# Approximate values from a learned model for real and hypothetical materials

[ML-r2SCAN] BaZn2Sn (space group P21/m): Poisson's ratio (μ) = 0.253
[ML-r2SCAN] YMn₂GeSb (space group #63): Poisson's ratio (μ) = 0.270
[ML-r2SCAN] HfMg₇Sc₂Ge₁₄Rh₁₆ (space group #38): Poisson's ratio (μ) = 0.301
[ML-r2SCAN] Ti₃VB₄ (space group #139): Poisson's ratio (μ) = 0.159